Task: estimate the ML-HSE06 hybrid DFT result for monoclinic NaScTi2O6 (C2/c, monoclinic).
Answer: predicted band gap 5.59 eV

Q: What does ML-HSE06 hybrid DFT give for monoclinic K4Sr9Ca3Si8O30 (P2/c, monoclinic)?
A: The predicted band gap is 6.49 eV.

Q: What does ML-HSE06 hybrid DFT give for tetragonal Ag6TeGeO8 (I4_1/amd, tetragonal)?
A: The predicted band gap is 0.43 eV.

Task: estimate the ML-HSE06 hybrid DFT result for orthorhombic LiAl5Sb5I (Pmn2_1, orthorhombic).
Answer: predicted band gap 1.78 eV

Task: estimate the ML-HSE06 hybrid DFT result for orthorhombic NaLiSnTe2 (Pnma, orthorhombic).
Answer: predicted band gap 1.57 eV

Q: What does ML-HSE06 hybrid DFT give for monoclinic BaTi2O5 (BT2) (C2/m, monoclinic)?
A: The predicted band gap is 3.51 eV.

Task: estimate the ML-HSE06 hybrid DFT result for rhombohedral Cu3Fe4AsS6 (R3, rhombohedral).
Answer: predicted band gap 1.37 eV

Task: estimate the ML-HSE06 hybrid DFT result for triclinic P5H12CuClN2S (P-1, triclinic).
Answer: predicted band gap 3.66 eV

Task: estimate the ML-HSE06 hybrid DFT result for trigonal Ag2NbCl6 (P-31m, trigonal).
Answer: predicted band gap 1.38 eV

Q: What does ML-evGW0 give for rhombohedral TeO3 (tellurium(VI) oxide) (R-3c, rhombohedral)?
A: The predicted band gap is 3.58 eV.

Task: estimate the ML-HSE06 hybrid DFT result for CuSeO4 (P21/m).
Answer: predicted band gap 3.81 eV

Task: estimate the ML-HSE06 hybrid DFT result for orthorhombic SrCoF5 (P2_12_12_1, orthorhombic).
Answer: predicted band gap 4.23 eV

Q: What does ML-HSE06 hybrid DFT give for rhombohedral K2Sn(OH)6 (potassium hexahydroxostannate(IV)) (R-3, rhombohedral)?
A: The predicted band gap is 5.67 eV.

Q: What does ML-HSE06 hybrid DFT give for monoclinic Mg5In5Ge2N11 (C2/m, monoclinic)?
A: The predicted band gap is 1.86 eV.

Task: estimate the ML-DD-r2SCANH with spin-orbit coupling result for orthorhombic CsTaFeTe3As2 (P2_12_12_1, orthorhombic).
Answer: predicted band gap 1.33 eV

Task: estimate the ML-DD-r2SCANH with spin-orbit coupling result for HfTi2Sn6Mo3O18 (Fddd).
Answer: predicted band gap 2.08 eV

Q: What does ML-HSE06 hybrid DFT give for orthorhombic LuCaPO (Pmc2_1, orthorhombic)?
A: The predicted band gap is 1.48 eV.

Q: What does ML-HSE06 hybrid DFT give for WAg12P6 (R-3)?
A: The predicted band gap is 0.00 eV.

Q: What does ML-HSE06 hybrid DFT give for orthorhombic AuAsI (Cmcm, orthorhombic)?
A: The predicted band gap is 0.06 eV.

Q: What does ML-HSE06 hybrid DFT give for tetragonal Mg4Zn2Sn2C (P4/mmm, tetragonal)?
A: The predicted band gap is 0.00 eV.

Q: What does ML-HSE06 hybrid DFT give for cubic NiMo2W5O16 (Fd-3m, cubic)?
A: The predicted band gap is 1.08 eV.

Task: estimate the ML-evGW0 result for cubic ordered In0.25Al0.75P (P-43m, cubic).
Answer: predicted band gap 2.81 eV

Q: What does ML-HSE06+D3 give for TaW2Se2Te3Cl (Pm)?
A: The predicted band gap is 0.80 eV.

Task: estimate the ML-DD-RSH-CAM with spin-orbit coupling result for Ba5Sr4ZrO11 (P-3m1).
Answer: predicted band gap 5.60 eV